However they are worded, all statements below give machine-learned estimates of the named method's results, not calculations or measurements. Some random noise has been added.

Surrogate r2SCAN+rVV10 relaxed separation energy per unit area for an interface holding 1 ML of Cl between Pd(001) and Sr-ended orthorhombic perovskite-type SrSnO3(010) (remark: this method failed a lab check: a work of adhesion's change between two substrates): about 1.0 J/m².
Estimated relaxed separation work (lower of the values for leaving the impurity on the film or on the substrate) for Sr(111) on TiAl-ended antiperovskite-type Ti3AlC(001) with 4.3 atoms/nm² of S where the two meet (remark: this method has passed no lab check, and failed one on pairs that react) (surrogate r2SCAN+rVV10): 1.0 J/m2.
The surrogate r2SCAN+rVV10 work of separation (relaxed separated slabs minus the joined interface, per unit area, with the impurity on its preferred side) for the CuAu(101)/rutile-type SnO2(101) interface after the addition of 4.4 H atoms per square nanometre (remark: this method failed a lab check: a work of adhesion's change between two substrates) is 0.8 J/m2.
In surrogate r2SCAN, the relaxed film-substrate work of separation associated with the La(111)/VB(101) (CrB structure) boundary decorated with 5.9 atoms of S per square nanometre (remark: not checked against measurements) is about 1.8 J/m².
We report the surrogate r2SCAN+rVV10 relaxed separation energy per unit area for a layer of Ga(010) on a substrate of rock salt-type NaF(001) with 2.9e14 Ti atoms per square centimetre sandwiched between them (remark: this method failed a lab check: a work of adhesion's change between two substrates) as 0.6 J/m².
Surrogate r2SCAN+rVV10 predicts the work of separation for Cd(0001) in contact with TiO2-ended BaTiO3(001) (cubic perovskite structure) across an interface containing B at 10.5 atoms per nm² (remark: this method failed a lab check: a work of adhesion's change between two substrates) to be 1.6 J/m2.
Evaluating the relaxed work of separation for a film of Pt(111) on pseudobrookite-type Ta3N5(110) with F at a coverage of 0.56 ML at the interface (remark: this method failed its lab check) with surrogate r2SCAN+rVV10 gives 1.1 J/m².
The surrogate r2SCAN+rVV10 relaxed adhesion energy (work per area to split the interface, minimized over which surface keeps the impurity) for the NiAl(110)/rhombohedral perovskite-type LaAlO3(10-10) stack with S at a coverage of 1/4 ML between the layers (remark: this method failed a lab check: a work of adhesion's change between two substrates) is 0.9 J/m².
Going by surrogate r2SCAN+rVV10, the relaxed film-substrate work of separation for Al2O3(100) (β-gallia structure) covered first with 1.0e15 S atoms per square centimetre and then with Ni(111) (remark: this method failed a lab check: a work of adhesion's change between two substrates) should be about 0.4 J/m².
Note that the surrogate r2SCAN work of separation for the Mg(0001)/calcium hexaboride-type LaB6(111) interface after the addition of Ti at 7.6 atoms per nm² (remark: not checked against measurements) is 1.69 J/m2.
Within the surrogate r2SCAN+rVV10 approximation, the work of separation after relaxation for rutile-type IrO2(101) coated with Cu(111), with 8.2 atoms of Cl per square nanometre at the boundary (remark: this method has passed no lab check, and failed one on pairs that react) takes the value 0.6 J/m2.
The entry for Cu(001) on HfO2(110) (polar orthorhombic hafnia structure) with B at an areal density of 9.6 nm^-2 trapped beneath the film (remark: this method failed a lab check: a work of adhesion's change between two substrates) records the surrogate r2SCAN+rVV10 interfacial work of separation as 1.5 J/m2.
According to surrogate r2SCAN+rVV10, the relaxed work of separation for wurtzite-type GaN(10-10) covered first with 6.1e14 S atoms per square centimetre and then with Bi(0001) (remark: this method failed its lab check) equals 0.7 J/m².
The surrogate r2SCAN functional places the separation energy per unit area (after relaxation, impurity kept on the side that minimizes the energy) for the Cu(111)/YB6(111) (calcium hexaboride structure) interface after the addition of B at a coverage of 0.44 ML (remark: not checked against measurements) at 2.1 J/m2.
Question: For an overlayer of Nb(110) on ζ-Fe2N-type Mo2C(111) with N at 13.3 atoms per nm² at the buried interface (remark: this method has passed no lab check, and failed one on pairs that react), what is the relaxed work of separation in surrogate r2SCAN+rVV10? Answer: 1.5 J/m².
